Estimates for ideal, clean interfaces

ML-predicted r2SCAN+rVV10 run on tetragonal ZrAl3 (101)/tetragonal Bi2O2Se (103) junction (remark: this method failed a lab check: work of separation) finished: work of separation = 1.84 J/m²
ML-predicted r2SCAN+rVV10 run on orthorhombic Ag3Sn (001)/cubic V3Si (100) junction finished: work of separation = 2.66 J/m²
ML-predicted r2SCAN+rVV10 run on hexagonal MoN (11-20)/cubic Fe3O4 (111) junction finished: work of separation = 3.68 J/m²
ML-predicted r2SCAN+rVV10 run on orthorhombic Ru5Si3 (010)/cubic SrO (100) junction (remark: this method failed a lab check: work of separation) finished: work of separation = 1.16 J/m²
ML-predicted r2SCAN+rVV10 run on orthorhombic TiSi (110)/hexagonal Cd (0001) junction finished: work of separation = 1.45 J/m²
ML-predicted r2SCAN+rVV10 run on rhombohedral LiRhO2 (10-14)/tetragonal ScPO4 (110) junction finished: work of separation = 0.95 J/m²
ML-predicted r2SCAN+rVV10 run on tetragonal GeO2 (100)/trigonal CaMg2N2 (0001) junction finished: work of separation = 0.91 J/m²
ML-predicted r2SCAN+rVV10 run on cubic RuAl (100)/cubic MgRh2O4 (110) junction (remark: this method failed a lab check: work of separation) finished: work of separation = 4.06 J/m²
ML-predicted r2SCAN+rVV10 run on body-centered cubic W (110)/NiAs-type RhTe (10-11) junction finished: work of separation = 3.76 J/m²
ML-predicted r2SCAN+rVV10 run on cubic GeTe (111)/cubic Cs2SnCl6 (110) junction finished: work of separation = 0.18 J/m²
ML-predicted r2SCAN+rVV10 run on rhombohedral TlErS2 (0001)/cubic BAs (111)B junction finished: work of separation = 0.3 J/m²
ML-predicted r2SCAN+rVV10 run on cubic perovskite KTaO3 (100)/cubic CaO (100) junction finished: work of separation = 0.37 J/m²
ML-predicted r2SCAN+rVV10 run on hexagonal InGaO3 (11-20)/cubic VFeSb (100) junction finished: work of separation = 2.14 J/m²
ML-predicted r2SCAN+rVV10 run on cubic ZrMo2 (110)/rhombohedral Ti2O3 (01-12) junction finished: work of separation = 2.65 J/m²
ML-predicted r2SCAN+rVV10 run on rhombohedral Ni3Se2 (01-12)/face-centered cubic Pt (111) junction finished: work of separation = 2.08 J/m²
ML-predicted r2SCAN+rVV10 run on A15 W (110)/rhombohedral double perovskite Ba2BiSbO6 (11-20) junction (remark: this method failed a lab check: work of separation) finished: work of separation = 2.52 J/m²